Approximate values from a learned model.

Within ML-r2SCAN with HSE06 band edges, the Li_Sn defect in Ca2TiSnSi2O10 in P-1 (in the growth limit that most favours this defect) (remark: further charges may be stable) is found to have a formation energy (E_F = E_g/2) of 2.27 eV.